Estimates, from a fitted model

Columns: ML-estimated Youngs modulus [GPa]; ML-estimated heat of formation [eV/atom]; ML-estimated highest optical phonon frequency [cm⁻¹]
TaTi15B19 = 472 -1.0 806
Sc0.59Yb1.41Si2O7 = 196 -3.5 1057
Co₂.₅₅V₀.₄₅Ge = 203 -0.23 306
Ga1 Pr3 = 52 -0.39 138
Na3FeCl6 = 24.3 -1.7 311
AgNi = 126 0.15 234
B4 H20 Mg1 N2 = 17.2 -0.20 2733
Ta₀.₇₆Fe₀.₂₄ = 257 -0.07 261
Al0.76Ti0.04Co6.32W0.88 = 267 -0.09 311
TiBr₀.₉₉Cu₀.₀₁N = 76 -1.5 671
Rh2 Sc1 = 200 -0.66 287
Ag1 Na2 S4 Sb1 = 25.4 -0.65 371
Lu₀.₉₅Sc₀.₀₅ = 71 -0.12 155
As2 Ni2 Ti1 Zn1 = 142 -0.58 300
As2 Bi1 Hf1 Zr3 = 159 -1.0 274
Nb₀.₄Pr₀.₆C₀.₉₆₄ = 202 -0.54 772